Approximate values from a learned model (not calculations):

## AgCuBeGeS4 (space group I-4, #82)
ML-r2SCAN+rVV10 results
effective mass of electrons: 0.36 m₀

## CaMg2F6 (space group P-31m, #162)
ML-r²SCAN results
effective mass of electrons: 0.56 m₀

## Bi6TeO12 (space group R-3, #148)
ML-r²SCAN results
effective mass of electrons: 1.22 m₀

## Pb2Zn3(SO4)3(OH)2·4H2O (space group Cmc2_1, #36)
ML-r²SCAN results
effective mass of electrons: 1.39 m₀

## Zn2Ti2SnO7 (space group Cmcm)
ML-r²SCAN results
effective mass of electrons: 2.20 m₀

## Al4Sn3O12 (space group C2/m)
ML-HSE06 with spin-orbit coupling where it matters, over all directions results
effective mass of electrons: 0.36 m₀

## C18H9O5 (space group P-1, #2)
ML-r2SCAN+rVV10 results
effective mass of electrons: 4.8 m₀

## K2HfBr4Cl2 (space group C2/m)
ML-r2SCAN+rVV10 results
effective mass of electrons: 1.70 m₀

## C2H2KP5O2 (space group P2_1/c, #14)
ML-r2SCAN+rVV10 results
effective mass of electrons: 2.69 m₀

## K4NbBr3O2F8 (space group R-3m, #166)
ML-r²SCAN results
effective mass of electrons: 10.8 m₀

## RbKAs3 (space group Fmmm, #69)
ML-r2SCAN+rVV10 results
effective mass of electrons: 0.58 m₀

## NaLiRuI3Br3 (space group Cc)
ML-r2SCAN+rVV10 results
effective mass of electrons: 5.9 m₀

## KRb4Co4Ag3Cl16 (space group P-1, #2)
ML-r2SCAN+U+rVV10 results
effective mass of electrons: 25.5 m₀

## AsBO3 (space group P2_1/c, #14)
ML-r2SCAN+rVV10 results
effective mass of electrons: 1.51 m₀

## Cu2SiO4 (space group Fddd, #70)
ML-r2SCAN+U results
effective mass of electrons: 9.2 m₀

## NaBa4Y2B8O18Cl3 (space group P4_2nm, #102)
ML-r²SCAN results
effective mass of electrons: 0.68 m₀